Learned estimates of DFT results for possibly hypothetical materials:

Calculations on KNbO₃/AgSbO₃, pseudomorphic on LSAT(001) with an ML model of a dielectric-dependent hybrid with spin–orbit coupling (remark: this method failed a lab check) yield a CBO (AgSbO₃ − KNbO₃) of -1.31 eV.
Calculations on β-Al₀.₇₅Ga₁.₂₅O₃/β-Al₁.₅In₀.₂₅Ga₀.₂₅O₃, pseudomorphic on β-Ga₂O₃(010) with an ML model of a dielectric-dependent hybrid with spin–orbit coupling (remark: this method failed a lab check) yield a CBO (β-Al₁.₅In₀.₂₅Ga₀.₂₅O₃ − β-Al₀.₇₅Ga₁.₂₅O₃) of 0.19 eV.
With an ML model of a dielectric-dependent hybrid with spin–orbit coupling, we obtain for AgNbO₃/PbTiO₃, pseudomorphic on Ba₀.₅Sr₀.₅ZrO₃(001) (remark: this method failed a lab check) a CBO (PbTiO₃ − AgNbO₃) of 0.36 eV.
With an ML model of a dielectric-dependent hybrid with spin–orbit coupling, we obtain for LaLuO₃/Ca₀.₅Pb₀.₅Hf₀.₅Ti₀.₅O₃, pseudomorphic on LaLuO₃(001) (remark: this method failed a lab check) a CBO (Ca₀.₅Pb₀.₅Hf₀.₅Ti₀.₅O₃ − LaLuO₃) of -2.96 eV.
With an ML model of a dielectric-dependent hybrid with spin–orbit coupling, we obtain for β-Al0.25In0.5Ga1.25O3/β-AlIn0.5Ga0.5O3 on β-Ga2O3(010) (remark: this method failed a lab check) a CBO (β-AlIn₀.₅Ga₀.₅O₃ − β-Al₀.₂₅In₀.₅Ga₁.₂₅O₃) of 0.35 eV.
Calculations on PbHf₀.₂₅Ti₀.₇₅O₃/LaAl₀.₇₅Lu₀.₂₅O₃, pseudomorphic on LaAl₀.₇₅In₀.₂₅O₃(001) with an ML model of a dielectric-dependent hybrid with spin–orbit coupling (remark: this method failed a lab check) yield a CBO (LaAl₀.₇₅Lu₀.₂₅O₃ − PbHf₀.₂₅Ti₀.₇₅O₃) of 2.76 eV.
With an ML model of a dielectric-dependent hybrid with spin–orbit coupling, we obtain for β-Al0.5In0.25Ga1.25O3/β-Al0.75In0.25GaO3 on β-Al1.25Ga0.75O3(001) (remark: this method failed a lab check) a CBO (β-Al₀.₇₅In₀.₂₅GaO₃ − β-Al₀.₅In₀.₂₅Ga₁.₂₅O₃) of 0.28 eV.
With an ML model of a dielectric-dependent hybrid with spin–orbit coupling, we obtain for β-Al0.25In0.25Ga1.5O3/β-Al1.25In0.5Ga0.25O3 on β-In0.25Ga1.75O3(−201) (remark: this method failed a lab check) a CBO (β-Al₁.₂₅In₀.₅Ga₀.₂₅O₃ − β-Al₀.₂₅In₀.₂₅Ga₁.₅O₃) of 0.57 eV.
With an ML model of a dielectric-dependent hybrid with spin–orbit coupling, we obtain for β-In₀.₅Ga₁.₅O₃/β-Al₀.₇₅In₀.₅Ga₀.₇₅O₃, pseudomorphic on β-Al₀.₂₅In₀.₂₅Ga₁.₅O₃(010) (remark: this method failed a lab check) a CBO (β-Al₀.₇₅In₀.₅Ga₀.₇₅O₃ − β-In₀.₅Ga₁.₅O₃) of 0.46 eV.
Calculations on KTa₀.₇₅Sb₀.₂₅O₃/LaAl₀.₅Ga₀.₅O₃, pseudomorphic on YInO₃(001) with an ML model of a dielectric-dependent hybrid with spin–orbit coupling (remark: this method failed a lab check) yield a CBO (LaAl₀.₅Ga₀.₅O₃ − KTa₀.₇₅Sb₀.₂₅O₃) of 1.66 eV.
Calculations on K₀.₅Ag₀.₅NbO₃/LaScO₃, pseudomorphic on SrTiO₃(001) with an ML model of a dielectric-dependent hybrid with spin–orbit coupling (remark: this method failed a lab check) yield a CBO (LaScO₃ − K₀.₅Ag₀.₅NbO₃) of 3.23 eV.
With an ML model of a dielectric-dependent hybrid with spin–orbit coupling, we obtain for LaAl0.25Sc0.75O3/KNbO3 on Ca0.5Pb0.5SnO3(001) (remark: this method failed a lab check) a CBO (KNbO₃ − LaAl₀.₂₅Sc₀.₇₅O₃) of -3.30 eV.